Surrogate-model predictions for known or invented materials (not first-principles results)

Compound; Space group; Theory; Result
Ca2Al11Co6Ir2; Ia-3d; ML-r2SCAN meta-GGA; bare plasma frequency ω_pl 2.5 eV
Mn3(PO4)2; P21/c; ML-r2SCAN+U; effective hole mass 8 m₀